SrMg4Sn2 in P42/mnm, (112) surface by ML-DFT-r2SCAN => surface formation energy 0.67 J/m^2